Output of a DFT surrogate for materials that may not exist (not first-principles results).

Compound & Symmetry & Functional & Formation energy per atom [eV atom⁻¹] \\
\hline
Rh$_{2}$ZrAl & No. 123 & ML-r2SCAN & -1.0 \\
AlRhZrO$_{5}$ & No. 14 & ML-r2SCAN & -2.6 \\
NaSbF$_{6}$ & No. 206 & ML-rev-vdW-DF2 & -2.6 \\
Ca$_{2}$Zn$_{2}$GaGe$_{5}$ & No. 166 & ML-r2SCAN & -0.3 \\
CrGaN$_{2}$ & No. 166 & ML-r2SCAN & -0.6 \\
Sn3Au2Zn2As4 & P-3m1 & ML-r2SCAN & -0.1 \\
LiMg$_{2}$CoFeS$_{5}$ & No. 156 & ML-r2SCAN & -1.1 \\
Ba2Sr2Zn4CoPt & Cmmm & ML-r2SCAN & -0.3 \\
Sc$_{4}$Ag$_{2}$AuIn & No. 166 & ML-r2SCAN & -0.5 \\
ZnCoSnS$_{4}$ & No. 91 & ML-r2SCAN+rVV10 & -0.6 \\
Mg$_{4}$HfN$_{4}$ & No. 12 & ML-r2SCAN & -1.1 \\
MgCdSiS$_{4}$ & No. 82 & ML-r2SCAN+rVV10 & -1.0 \\
LiNiPtO$_{4}$ & No. 74 & ML-r2SCAN+U & -1.2 \\
B$_{2}$IrO$_{5}$ & No. 71 & ML-r2SCAN+rVV10 & -1.7 \\
ordered In$_{0.5}$Ga$_{2.5}$S$_{4}$ & No. 9 & ML-r2SCAN+rVV10 & -0.8 \\
Mg7In6Rh7C4 & P-31m & ML-r2SCAN & -0.3 \\
Ba$_{2}$Rh$_{4}$TaSb$_{3}$ & No. 115 & ML-r2SCAN & -0.7 \\
TiNi6Al6 & R-3 & ML-r2SCAN & -0.6 \\
PNi$_{40}$IrTe$_{32}$ & No. 6 & ML-r2SCAN & -0.2 \\
Ag16AcIn15Se16S16 & C2 & ML-HSEsol & -0.6 \\
Hf$_{2}$SnC & No. 194 & ML-r2SCAN & -0.8 \\
Ba$_{9}$Ga$_{3}$Te$_{6}$As$_{10}$N$_{3}$ & No. 2 & ML-r2SCAN+rVV10 & -1.1 \\
La4AuZn3 & P4/mmm & ML-r2SCAN & -0.5 \\
Fe$_{5}$Co$_{4}$Sn$_{2}$Ir$_{4}$Ru$_{5}$ & No. 2 & ML-r2SCAN & 0.0 \\
CsAgUS$_{3}$ & No. 63 & ML-r2SCAN+rVV10 & -1.4 \\
Pb$_{7}$CrO$_{8}$ & No. 42 & ML-r2SCAN+U & -1.3 \\
Li$_{4}$Mg$_{2}$GeSe$_{2}$ & No. 119 & ML-r2SCAN & -1.0 \\
ZrTi3S2O14 & P21 & ML-r2SCAN & -2.6 \\
Ta$_{9}$Mn$_{15}$Al$_{4}$B$_{10}$ & No. 8 & ML-r2SCAN & -0.4 \\
Nd$_{3}$S$_{4}$ & No. 139 & ML-r2SCAN & -2.3 \\
Si$_{13}$H$_{10}$IrO$_{5}$S & No. 2 & ML-r2SCAN+rVV10 & -0.7 \\
Co$_{19}$Ge$_{12}$ & No. 5 & ML-r2SCAN & 0.0 \\